crystal & symmetry & method & formation energy per atom [eV atom⁻¹] \\
\hline
Mg5Au2As & #55 & ML-r²SCAN & -0.50 \\